crystal & symmetry & system & functional & result \\
\hline
TiNiZnO$_{4}$ & No. 91 & at a temperature of 300 K & ML-r2SCAN+U & lattice thermal conductivity κ$_{pure}$ of isotopically pure material 12.0 W/(m K) \\
Sc$_{2}$Y$_{4}$Ca$_{3}$Se$_{6}$S$_{6}$ & No. 2 & at a temperature of 300 K & ML-DFT (r2SCAN) & lattice thermal conductivity κ$_{pure}$ of isotopically pure material 3.6 W/(m K) \\
RbSeH·H$_{2}$O & No. 36 & - & ML-DFT (r2SCAN) & Tr(κ$_{L}$)/3 of the isotopically pure material at 300 K (BTE, r2SCAN functional) 0.86 W/(m K) \\
BeB$_{2}$O$_{4}$ & No. 166 & at a temperature of 300 K & ML-DFT (r2SCAN) & lattice thermal conductivity κ$_{pure}$ of isotopically pure material 108 W/(m K) \\
Al$_{3}$GaCaON$_{4}$ & No. 160 & temperature: 300 & ML-DFT (r2SCAN) & Tr(κ$_{L}$)/3 of the isotopically pure material at 300 K (BTE, r2SCAN functional) 60 W/(m K) \\
YGeN$_{2}$ & No. 2 & temperature: 300 & ML-DFT (r2SCAN) & Tr(κ$_{L}$)/3 of the isotopically pure material at 300 K (BTE, r2SCAN functional) 7.0 W/(m K) \\
BaHo2O4 & Pnma & at 300 K & ML-DFT (r2SCAN) & lattice thermal conductivity κ$_{pure}$ of isotopically pure material 6.1 W/(m K) \\
Fe$_{8}$Al$_{4}$Mn$_{3}$O$_{23}$ & No. 15 & at a temperature of 300 K & ML-r2SCAN+U & lattice thermal conductivity κ$_{pure}$ of isotopically pure material 11.4 W/(m K) \\
VTe2I2 & C2/m & at 300 K & ML-DFT (r2SCAN) & lattice thermal conductivity κ$_{pure}$ of isotopically pure material 1.73 W/(m K) \\
Be8BAsSe2S6 & P3m1 & temperature: 300 & ML-DFT (r2SCAN) & Tr(κ$_{L}$)/3 of the isotopically pure material at 300 K (BTE, r2SCAN functional) 89 W/(m K) \\
Zr$_{3}$PdO$_{8}$ & No. 65 & temperature: 300 & ML-DFT (r2SCAN) & Tr(κ$_{L}$)/3 of the isotopically pure material at 300 K (BTE, r2SCAN functional) 15.9 W/(m K) \\
ordered Hg$_{0.2}$Zn$_{0.8}$Se & No. 160 & - & ML-r2SCAN+rVV10 & Tr(κ$_{L}$)/3 of the isotopically pure material at 300 K (BTE, r2SCAN functional) 2.92 W/(m K) \\
ScHO & No. 215 & - & ML-DFT (r2SCAN) & Tr(κ$_{L}$)/3 of the isotopically pure material at 300 K (BTE, r2SCAN functional) 16.2 W/(m K) \\
Li7SbTe2 & Imm2 & - & ML-r2SCAN+rVV10 & Tr(κ$_{L}$)/3 of the isotopically pure material at 300 K (BTE, r2SCAN functional) 2.43 W/(m K) \\
LiI & No. 225 & at a temperature of 300 K & ML-r2SCAN+rVV10 & lattice thermal conductivity κ$_{pure}$ of isotopically pure material 1.92 W/(m K) \\
Cd$_{2}$GeO$_{4}$ & No. 62 & at a temperature of 300 K & ML-DFT (r2SCAN) & lattice thermal conductivity κ$_{pure}$ of isotopically pure material 4.0 W/(m K) \\
Sc$_{2}$MnBaS$_{5}$ & No. 38 & temperature: 300 & ML-DFT (r2SCAN) & Tr(κ$_{L}$)/3 of the isotopically pure material at 300 K (BTE, r2SCAN functional) 1.87 W/(m K) \\
AlSrH$_{5}$ & No. 62 & - & ML-DFT (r2SCAN) & Tr(κ$_{L}$)/3 of the isotopically pure material at 300 K (BTE, r2SCAN functional) 3.4 W/(m K) \\
RbFeTe$_{2}$O$_{8}$ & No. 147 & at a temperature of 300 K & ML-r2SCAN+U & lattice thermal conductivity κ$_{pure}$ of isotopically pure material 1.75 W/(m K) \\
CrIrSe$_{3}$ & No. 62 & at a temperature of 300 K & ML-DFT (r2SCAN) & lattice thermal conductivity κ$_{pure}$ of isotopically pure material 9.2 W/(m K) \\
Rb2Pt(BrO3)6 & R-3 & at 300 K & ML-DFT (r2SCAN) & lattice thermal conductivity κ$_{pure}$ of isotopically pure material 1.07 W/(m K) \\
InBa$_{2}$LiO$_{4}$ & No. 82 & at a temperature of 300 K & ML-DFT (r2SCAN) & lattice thermal conductivity κ$_{pure}$ of isotopically pure material 1.63 W/(m K) \\
Ti$_{2}$Na$_{2}$Cs$_{4}$O$_{7}$ & No. 14 & temperature: 300 & ML-DFT (r2SCAN) & Tr(κ$_{L}$)/3 of the isotopically pure material at 300 K (BTE, r2SCAN functional) 0.78 W/(m K) \\
Ge2VS7 & P21/m & temperature: 300 & ML-r2SCAN+rVV10 & Tr(κ$_{L}$)/3 of the isotopically pure material at 300 K (BTE, r2SCAN functional) 2.21 W/(m K) \\
ZrF$_{2}$ & No. 160 & - & ML-r2SCAN+rVV10 & Tr(κ$_{L}$)/3 of the isotopically pure material at 300 K (BTE, r2SCAN functional) 29.5 W/(m K) \\
Sc$_{2}$Zn$_{4}$AgNaO$_{8}$ & No. 146 & at a temperature of 300 K & ML-DFT (r2SCAN) & lattice thermal conductivity κ$_{pure}$ of isotopically pure material 5.7 W/(m K) \\
Be$_{6}$PN$_{3}$ & No. 206 & at a temperature of 300 K & ML-DFT (r2SCAN) & lattice thermal conductivity κ$_{pure}$ of isotopically pure material 23.8 W/(m K) \\
Al$_{2}$SiTe & No. 169 & at a temperature of 300 K & ML-r2SCAN+rVV10 & lattice thermal conductivity κ$_{pure}$ of isotopically pure material 12.4 W/(m K) \\
C$_{10}$H$_{11}$NOS & No. 2 & - & ML-DFT (r2SCAN) & Tr(κ$_{L}$)/3 of the isotopically pure material at 300 K (BTE, r2SCAN functional) 1.52 W/(m K) \\
ordered Al$_{0.5}$Ga$_{0.5}$Te & No. 122 & - & ML-DFT (r2SCAN) & Tr(κ$_{L}$)/3 of the isotopically pure material at 300 K (BTE, r2SCAN functional) 8.9 W/(m K) \\
MgZr3Fe2Po2Se & F-43m & temperature: 300 & ML-DFT (r2SCAN) & Tr(κ$_{L}$)/3 of the isotopically pure material at 300 K (BTE, r2SCAN functional) 5.7 W/(m K) \\
ScLiSrS$_{3}$ & No. 11 & at a temperature of 300 K & ML-DFT (r2SCAN) & lattice thermal conductivity κ$_{pure}$ of isotopically pure material 3.11 W/(m K) \\